tetragonal Ni4Co4Zn3SrF24 (space group No. 82) by ML-r2SCAN+U (remark: without LO-TO splitting) => highest zone-center phonon frequency 517 cm⁻¹
triclinic BeMnC2O6 (space group No. 2) by ML-r2SCAN+U (remark: without LO-TO splitting) => highest zone-center phonon frequency 1521 cm⁻¹
monoclinic NbTaNa2O4 (space group No. 6) by ML-r2SCAN (remark: without LO-TO splitting) => highest zone-center phonon frequency 701 cm⁻¹
rhombohedral NpTlLiS3 (space group No. 148) by ML-r2SCAN (remark: without LO-TO splitting) => highest zone-center phonon frequency 352 cm⁻¹